Estimated by a model fitted to DFT

| Crystal | Theory | Remark | Result |
|---|---|---|---|
| Rh2P(111) (Fm-3m) on Na3As(0001) (P63/mmc) | ML-r²SCAN+rVV10 | this method failed a lab check: work of separation | work of separation (WoS) 1.09 J/m² |
| I4/mmm NbGa3(001) on I-42d CuInS2(101) | ML-r²SCAN+rVV10 | this method failed a lab check: work of separation | work of separation (WoS) 1.45 J/m² |
| NbIr3(100) (Pm-3m) on LaSeF(10-10) (P63/mmc) | ML-r²SCAN+rVV10 | this method failed a lab check: work of separation | work of separation (WoS) 0.94 J/m² |
| Ti2AlC(0001) (P63/mmc) on BaAg5(0001) (P6/mmm) | ML-r²SCAN+rVV10 | - | work of separation (WoS) 3.11 J/m² |
| ScS(100) (Fm-3m) on KTbS2(10-11) (R-3m) | ML-r²SCAN+rVV10 | this method failed a lab check: work of separation | work of separation (WoS) 0.53 J/m² |
| SmSI(0001) (R-3m) on GaP(110) (F-43m) | ML-r²SCAN+rVV10 | - | work of separation (WoS) 0.19 J/m² |
| TiO2(101) (I41/amd) on InN(10-10) (P63mc) | ML-r²SCAN+rVV10 | - | work of separation (WoS) 1.03 J/m² |
| TaN(10-10) (P-6m2) on LiCoO2(10-14) (R-3m) | ML-r²SCAN+rVV10 | this method failed a lab check: work of separation | work of separation (WoS) 2.62 J/m² |
| P63/mmc Pt2Si3(0001) on Pm-3m SmRh(111) | ML-r²SCAN+rVV10 | - | work of separation (WoS) 3.7 J/m² |
| Sc2C(0001) (P-3m1) on Ga2O3(0001) (R-3c) | ML-r²SCAN+rVV10 | this method failed a lab check: work of separation | work of separation (WoS) 2.8 J/m² |
| Fm-3m Ni(111) on R-3c AlF3(0001) | ML-r²SCAN+rVV10 | this method failed a lab check: work of separation | work of separation (WoS) 0.43 J/m² |
| As2Te3(001) (C2/m) on CuI(110) (F-43m) | ML-r²SCAN+rVV10 | - | work of separation (WoS) 0.2 J/m² |
| VIr3(100) (Pm-3m) on Ir3Si(110) (I4/mcm) | ML-r²SCAN+rVV10 | - | work of separation (WoS) 7.68 J/m² |
| Zr2Ni(110) (I4/mcm) on YPt2(111) (Fd-3m) | ML-r²SCAN+rVV10 | - | work of separation (WoS) 4.41 J/m² |
| B-terminated ZrB2(0001)/Be(0001) interface | ML-r²SCAN+rVV10 | this method has passed no lab check, and failed one on pairs that react | interfacial cleavage energy 3.97 J/m² |
| TmAu(110) (Pm-3m) on Nb2Se(001) (C2/m) | ML-r²SCAN+rVV10 | - | work of separation (WoS) 1.8 J/m² |
| Ir2Si(001) (Pnma) on YSi2(101) (I41/amd) | ML-r²SCAN+rVV10 | - | work of separation (WoS) 3.54 J/m² |
| Pnma Ca2Sn(100) on I41/amd TaBO4(110) | ML-r²SCAN+rVV10 | - | work of separation (WoS) 1.12 J/m² |
| Dy(0001) (P63/mmc) on SiC(110) (F-43m) | ML-r²SCAN+rVV10 | this method failed a lab check: work of separation | work of separation (WoS) 3.69 J/m² |
| YScO3(100) (Pnma) on BaSiN2(010) (Cmce) | ML-r²SCAN+rVV10 | - | work of separation (WoS) 0.64 J/m² |
| VNi3(112) (I4/mmm) on Be(10-10) (P63/mmc) | ML-r²SCAN+rVV10 | - | work of separation (WoS) 4.89 J/m² |
| BaTiO3(100) (P4mm) on PtP2(100) (Pa-3) | ML-r²SCAN+rVV10 | - | work of separation (WoS) 1.32 J/m² |
| Ni3S2(01-12) (R32) on ScSe(100) (Fm-3m) | ML-r²SCAN+rVV10 | - | work of separation (WoS) 1.82 J/m² |
| Rh2P(100) (Fm-3m) on LaMg2(100) (Fd-3m) | ML-r²SCAN+rVV10 | - | work of separation (WoS) 3.96 J/m² |